Approximate values from a learned model (not calculations):

Within ML-r2SCAN+rVV10 with HSE06 band edges, Ta(110) on CuAlO2(01−12) (delafossite structure) is found to have an n-type barrier height of 1.77 eV.
the AlF<sub>3</sub>(11−20)–Ti(0001) interface was studied in ML-r2SCAN+rVV10 with HSE06 band edges, where its n-type barrier height equals 3.15 eV.
Sr(111) on GeO2(100) (rutile structure) was studied in ML-r2SCAN+rVV10 with HSE06 band edges, where its n-type barrier height equals -0.19 eV.
the PbWO<sub>4</sub>(101)–TiN(001) interface was studied in ML-r2SCAN+rVV10 with HSE06 band edges, where its n-type barrier height equals 0.84 eV.
the corundum-type In<sub>2</sub>O<sub>3</sub>(01−12)–V(110) interface was studied in ML-r2SCAN+rVV10 with HSE06 band edges, where its n-type barrier height equals -0.67 eV.
Within ML-r2SCAN+rVV10 with HSE06 band edges, the Sr-ended SrHfO<sub>3</sub>(101)–V(110) interface is found to have an n-type barrier height of 1.32 eV.
the BaO-ended BaZrO<sub>3</sub>(001)–Mo(110) interface was studied in ML-r2SCAN+rVV10 with HSE06 band edges, where its n-type barrier height equals 1.01 eV.
the YTaO<sub>4</sub>(−111)–Ni(111) interface was studied in ML-r2SCAN+rVV10 with HSE06 band edges, where its n-type barrier height equals 1.94 eV.
Within ML-r2SCAN+rVV10 with HSE06 band edges, the β-silicon nitride-type Si<sub>3</sub>N<sub>4</sub>(10−10)–Cr(110) interface is found to have an n-type barrier height of 3.24 eV.
the WO<sub>3</sub>(010)–Fe(110) interface was studied in ML-r2SCAN+rVV10 with HSE06 band edges, where its n-type barrier height equals -0.10 eV.
Within ML-r2SCAN+rVV10 with HSE06 band edges, the MgTiO<sub>3</sub>(10−14)–Ca(001) interface is found to have an n-type barrier height of 0.58 eV.
Within ML-r2SCAN+rVV10 with HSE06 band edges, the LaAlO<sub>3</sub>(11−20)–Bi(0001) interface is found to have an n-type barrier height of 1.85 eV.